crystal	symmetry	method	interband ε_2 at 1.25 eV
BaNi2Ga2	Cmcm	ML-DFT (r2SCAN)	23.2
Nb10Si6Se	P-31m	ML-DFT (r2SCAN)	35.9